Neural-network predictions for known or invented materials

With ML-r²SCAN+rVV10, we obtain for Im-3m Ta(100) on Fdd2 Y3Ge5(001) (remark: this method failed a lab check) an ideal work of separation of 3.82 J/m².

Calculations on AgCl(100) (Fm-3m) on Os(10-11) (P63/mmc), coincidence cell 3 with ML-r²SCAN+rVV10 (remark: this method failed a lab check) yield an ideal work of separation of 1.80 J/m².

Calculations on I4122 CdAs2(100) on Pa-3 RuS2(100) with ML-r²SCAN+rVV10 (remark: this method failed a lab check) yield an ideal work of separation of 0.98 J/m².

Calculations on TlCl(110) (Pm-3m) on Sc2S3(001) (Fddd) with ML-r²SCAN+rVV10 (remark: this method failed a lab check) yield an ideal work of separation of 0.72 J/m².

Calculations on SrPd2(100) (Fd-3m) on CaCN2(01-12) (R-3m) with ML-r²SCAN+rVV10 (remark: this method failed a lab check) yield an ideal work of separation of 0.81 J/m².

Calculations on MoO3(100) (Pnma) on CuGaSe2(110) (I-42d) with ML-r²SCAN+rVV10 (remark: this method failed a lab check) yield an ideal work of separation of 0.35 J/m².

Calculations on P63/mmc MoTe2(0001) on Pnma SrCaGe(001) with ML-r²SCAN+rVV10 (remark: this method failed a lab check) yield an ideal work of separation of 0.62 J/m².

With ML-r²SCAN+rVV10, we obtain for Pm-3m YMg(100) on I-42d ZnGeAs2(110) (remark: this method failed a lab check) an ideal work of separation of 2.81 J/m².

With ML-r²SCAN+rVV10, we obtain for Pm-3m Cu3Au(100) on Fm-3m Co2MnGa(110), fit 3 (remark: this method failed a lab check) an ideal work of separation of 3.68 J/m².

With ML-r²SCAN+rVV10, we obtain for Co(111) (Fm-3m) on SrGeTeO6(11-20) (P312), coincidence cell 2 (remark: this method failed a lab check) an ideal work of separation of 2.17 J/m².

With ML-r²SCAN+rVV10, we obtain for Pmc21 InGaN2(100) [wurtzite (11-20)] on Pm-3m YAg(100) (remark: this method failed a lab check) an ideal work of separation of 3.23 J/m².

With ML-r²SCAN+rVV10, we obtain for Mg2Si(110) (Fm-3m) on SrGd2O4(001) (Pnma) (remark: this method failed a lab check) an ideal work of separation of 1.16 J/m².

With ML-r²SCAN+rVV10, we obtain for P6/mmm YCu5(10-10) on I-4 InPS4(100) (remark: this method failed a lab check) an ideal work of separation of 2.16 J/m².

Calculations on Ti2GaC(0001) (P63/mmc) on InSb(111)A (F-43m) with ML-r²SCAN+rVV10 (remark: this method failed a lab check) yield an ideal work of separation of 2.90 J/m².

With ML-r²SCAN+rVV10, we obtain for Pm-3m NiAl(110) on I4/mmm SnF4(001) (remark: this method failed a lab check) an ideal work of separation of 0.85 J/m².

With ML-r²SCAN+rVV10, we obtain for Pbcn Rh2O3(100) on Immm RbO(011) (remark: this method failed a lab check) an ideal work of separation of 0.99 J/m².

Calculations on CdSnAs2(110) (I-42d) on VFeSb(110) (F-43m) with ML-r²SCAN+rVV10 (remark: this method failed a lab check) yield an ideal work of separation of 2.22 J/m².

With ML-r²SCAN+rVV10, we obtain for Re(10-10) (P63/mmc) on Zn3P2(100) (P42/nmc) (remark: this method failed a lab check) an ideal work of separation of 3.14 J/m².

With ML-r²SCAN+rVV10, we obtain for ZnTe(100) (F-43m) on BiSe2(10-1) (C2/m) (remark: this method failed a lab check) an ideal work of separation of 0.63 J/m².

Calculations on Sb2S3(100) (Pnma) on InN(11-20) (P63mc), coincidence cell 3 with ML-r²SCAN+rVV10 (remark: this method failed a lab check) yield an ideal work of separation of 0.85 J/m².

Calculations on Nb5Te4(100) (I4/m) on BaZnOS(110) (Cmcm), coincidence cell 2 with ML-r²SCAN+rVV10 (remark: this method failed a lab check) yield an ideal work of separation of 0.59 J/m².

With ML-r²SCAN+rVV10, we obtain for P42/mbc PdSe(001) on C2/m Ga2O3(100) (remark: this method failed a lab check) an ideal work of separation of 0.56 J/m².

With ML-r²SCAN+rVV10, we obtain for NaInS2(10-14) (R-3m) on YSi2(10-10) (P6/mmm) (remark: this method failed a lab check) an ideal work of separation of 0.65 J/m².

Calculations on WGe2(110) (I4/mmm) on GeTe(111) (Fm-3m) with ML-r²SCAN+rVV10 (remark: this method failed a lab check) yield an ideal work of separation of 1.47 J/m².

With ML-r²SCAN+rVV10, we obtain for KCl(110) (Fm-3m) on MoTe2(0001) (P63/mmc) (remark: this method failed a lab check) an ideal work of separation of 0.21 J/m².

With ML-r²SCAN+rVV10, we obtain for P21/c Ca3WO6(010) on R-3c Al2O3(01-12), fit 2 (remark: this method failed a lab check) an ideal work of separation of 2.06 J/m².

Calculations on PrPt2(111) (Fd-3m) on WSe2(0001) (P63/mmc) with ML-r²SCAN+rVV10 (remark: this method failed a lab check) yield an ideal work of separation of 1.10 J/m².

With ML-r²SCAN+rVV10, we obtain for Cmcm Hf3AlN(010) on I41/amd TiO2(101) (remark: this method failed a lab check) an ideal work of separation of 2.98 J/m².

Calculations on Hf(10-10) (P63/mmc) on BaTiO3(100) (P4mm) with ML-r²SCAN+rVV10 (remark: this method failed a lab check) yield an ideal work of separation of 3.20 J/m².

With ML-r²SCAN+rVV10, we obtain for MnO2(100) (P42/mnm) on SrSb2O6(10-11) (P-31m), coincidence cell 2 (remark: this method failed a lab check) an ideal work of separation of 1.11 J/m².

Calculations on MgWO4(110) (P2/c) on GaAs(110) (F-43m) with ML-r²SCAN+rVV10 (remark: this method failed a lab check) yield an ideal work of separation of 0.43 J/m².

Calculations on YbSi2(10-11) (P6/mmm) on Na3AgO2(112) (Ibam) with ML-r²SCAN+rVV10 (remark: this method failed a lab check) yield an ideal work of separation of 1.66 J/m².